Surrogate-model predictions

{"formula": "YGa2 (10-11)/Ti5Te4 (100) interface", "xc": "estimated r2SCAN+rVV10", "W_sep [J m⁻²]": 0.74}
{"formula": "I4/mmm Hf3Te2(001) on Fm-3m SrS(100)", "xc": "estimated r2SCAN+rVV10", "remark": "this method failed a lab check: work of separation", "W_sep [J m⁻²]": 0.32}
{"formula": "TaN (10-10) [P-6m2]/YB6 (110) interface", "xc": "estimated r2SCAN+rVV10", "W_sep [J m⁻²]": 2.97}
{"formula": "TaSe3 (10-1)/Pt (111) interface", "xc": "estimated r2SCAN+rVV10", "W_sep [J m⁻²]": 1.05}
{"formula": "ZnAl2O4 (100)/CaF2 (110) interface", "xc": "estimated r2SCAN+rVV10", "W_sep [J m⁻²]": 1.04}
{"formula": "cubic CdS (111)A/GaAs (111)A interface", "xc": "estimated r2SCAN+rVV10", "W_sep [J m⁻²]": 0.88}
{"formula": "SrTe (100)/Ba3P14 (010) interface", "xc": "estimated r2SCAN+rVV10", "W_sep [J m⁻²]": 0.29}
{"formula": "Pd (100)/CaAg (111) interface", "xc": "estimated r2SCAN+rVV10", "W_sep [J m⁻²]": 3.2}
{"formula": "Na2PtO2 (001)/BaSiN2 (010) interface", "xc": "estimated r2SCAN+rVV10", "W_sep [J m⁻²]": 1.04}
{"formula": "NbTe4 (100)/V3B4 (001) interface", "xc": "estimated r2SCAN+rVV10", "W_sep [J m⁻²]": 2.21}
{"formula": "BiFeO3 (11-20)/Gd2O3 (110) interface", "xc": "estimated r2SCAN+rVV10", "W_sep [J m⁻²]": 1.85}
{"formula": "TiSi2 (001) [Cmcm]/body-centered cubic W (110) interface", "xc": "estimated r2SCAN+rVV10", "W_sep [J m⁻²]": 4.41}
{"formula": "trigonal Si3N4 (10-10)/Ba3As2O8 (01-12) interface", "xc": "estimated r2SCAN+rVV10", "W_sep [J m⁻²]": 2.23}
{"formula": "NdMg2 (111)/PtTe2 (0001) interface", "xc": "estimated r2SCAN+rVV10", "W_sep [J m⁻²]": 1.84}
{"formula": "P6/mmm NdGa2(0001) on P-6m2 ZrTe(10-11)", "xc": "estimated r2SCAN+rVV10", "W_sep [J m⁻²]": 2.26}
{"formula": "Pb (001)/B-type pentoxide-structured Nb2O5 (100) interface", "xc": "estimated r2SCAN+rVV10", "remark": "this method failed a lab check: a work of adhesion's change between two substrates", "W_sep [J m⁻²]": 0.46}